Estimates for ideal, clean interfaces

{"compound": "P-3m1 NiTe2(0001) on C2/m Hf2Te(100)", "method": "ML-r2SCAN+rVV10", "interface separation energy [J m⁻²]": 1.4}
{"compound": "Fddd TiSi2(111) on Cmc21 MoP2(111)", "method": "ML-r2SCAN+rVV10", "interface separation energy [J m⁻²]": 2.5}
{"compound": "P42/mnm GeO2(100) on Pm-3m CsAu(110)", "method": "ML-r2SCAN+rVV10", "interface separation energy [J m⁻²]": 0.6}
{"compound": "film of Au(100) (Fm-3m) on Hf3Te2(001) (I4/mmm)", "method": "ML-r2SCAN+rVV10", "interface separation energy [J m⁻²]": 0.9}
{"compound": "Pnnm PtO2(010) on P212121 GeF2(011)", "method": "ML-r2SCAN+rVV10", "interface separation energy [J m⁻²]": 1.5}
{"compound": "film of TaAs2(10-1) (C2/m) on Sc3InN(100) (Pm-3m)", "method": "ML-r2SCAN+rVV10", "interface separation energy [J m⁻²]": 2.5}
{"compound": "Ba(110) on V2O5(001) (shcherbinaite structure)", "method": "ML-r2SCAN+rVV10", "remark": "this method failed a lab check: a work of adhesion's change between two substrates", "work of interfacial separation per unit area [J m⁻²]": 2.8}
{"compound": "film of NaInSe2(10-14) (R-3m) on SrHCl(001) (P4/nmm)", "method": "ML-r2SCAN+rVV10", "interface separation energy [J m⁻²]": 0.6}
{"compound": "Pbam Ru5Si3(110) on Fm-3m Ca(110)", "method": "ML-r2SCAN+rVV10", "interface separation energy [J m⁻²]": 3}
{"compound": "film of Ag(111) (Fm-3m) on Na3As(10-10) (P63/mmc)", "method": "ML-r2SCAN+rVV10", "remark": "this method failed a lab check: work of separation", "interface separation energy [J m⁻²]": 0.7}
{"compound": "film of HfGe2(001) (Cmcm) on Ba3SnO(110) (Pm-3m)", "method": "ML-r2SCAN+rVV10", "interface separation energy [J m⁻²]": 1.1}
{"compound": "film of TmIn3(111) (Pm-3m) on V3Si(111) (Pm-3n)", "method": "ML-r2SCAN+rVV10", "interface separation energy [J m⁻²]": 3.1}